# Machine-learning estimates for possibly hypothetical materials

Ga0.4375In0.5625As/Al0.25Ga0.75As0.8125P0.1875 interface, strained to InP (001)
functional: ML-HSE06 + spin-orbit coupling
remark: this method failed a lab check
ΔE_c (second layer relative to the first layer): 0.53 eV

Ga2GeO5 (space group P21/c, No. 14)
functional: ML-r2SCAN meta-GGA
rigidity modulus: 68 GPa

Ti2Pd3 on InAlAs2(110)
functional: ML-r2SCAN with HSE06 band edges
remark: this method failed a lab check
n-type SBH: 0.48 eV

C9H7BrNb2Mg4 (space group P21, No. 4)
functional: ML-HSE06 hybrid DFT
predicted bandgap: 2.09 eV